# Neural-network predictions (not calculations)

We ran ML-r2SCAN, quasi-harmonic to first order on Sr<sub>2</sub>LaAl<sub>9</sub> in R-3m and found that its r²SCAN orientation-averaged coefficient of linear thermal expansion at 300 K is 15 ppm/K. We ran ML-r2SCAN+U on a learned potential's paths on migration of the Ca vacancy in Ca<sub>5</sub>V<sub>3</sub>O<sub>13</sub> in P-1 (ion charge: 2, path: the easiest) and found that its migration energy barrier is 1.1 eV.